Estimated by a model fitted to DFT

ML-predicted r²SCAN+rVV10 predicts that Pm-3m YZn(110) on I-42d SiO2(100) (remark: this method failed a lab check: work of separation) has an ideal work of separation of 2.81 J m⁻².
ML-predicted r²SCAN+rVV10 gives SnS2(0001) with a Na2Se(111) overlayer an ideal work of separation of 0.29 J m⁻².
ML-predicted r²SCAN+rVV10 predicts that LaSF(001) with an AlO2H(100) overlayer has an ideal work of separation of 0.34 J m⁻².
ML-predicted r²SCAN+rVV10 gives Pa(110) with a hexagonal La(0001) overlayer an ideal work of separation of 2.52 J m⁻².
ML-predicted r²SCAN+rVV10 predicts that IrSi(010) with a ZrRh3(111) overlayer has an ideal work of separation of 4.3 J m⁻².
ML-predicted r²SCAN+rVV10 predicts that Nb5Te4(110) with a HfB2(10-11) overlayer has an ideal work of separation of 1.59 J m⁻².
ML-predicted r²SCAN+rVV10 predicts that Ca2Si(001) with a Mo(110) overlayer (remark: this method failed a lab check: work of separation) has an ideal work of separation of 2.3 J m⁻².
ML-predicted r²SCAN+rVV10 gives trigonal La2O3(0001) with a HfSi(001) overlayer (remark: this method failed a lab check: work of separation) an ideal work of separation of 1.74 J m⁻².
ML-predicted r²SCAN+rVV10 predicts that Ru(0001) on LiF(110) (rock salt structure) (remark: this method failed a lab check: a work of adhesion's change between two substrates) has an ideal work of separation of 0.68 J m⁻².
ML-predicted r²SCAN+rVV10 predicts that I4/mmm Ba3In2O6(001) on Pm-3m RbMnF3(100) has an ideal work of separation of 1.79 J m⁻².
ML-predicted r²SCAN+rVV10 gives Fd-3m LaRh2(100) on I4/mmm La2BiO2(101) an ideal work of separation of 1.97 J m⁻².
ML-predicted r²SCAN+rVV10 predicts that Ba3SnO(111) with a Ga(001) overlayer has an ideal work of separation of 1.72 J m⁻².
ML-predicted r²SCAN+rVV10 gives RuAl2(001) with a NiGe(101) overlayer (remark: this method failed a lab check: work of separation) an ideal work of separation of 3.31 J m⁻².
ML-predicted r²SCAN+rVV10 gives K2S(111) with a Cu3Al(100) overlayer (remark: this method failed a lab check: work of separation) an ideal work of separation of 0.4 J m⁻².
ML-predicted r²SCAN+rVV10 predicts that TaP(001) with a TbAs(100) overlayer has an ideal work of separation of 2.59 J m⁻².
ML-predicted r²SCAN+rVV10 gives TaSb2(001) with a Pd2B(010) overlayer an ideal work of separation of 2.89 J m⁻².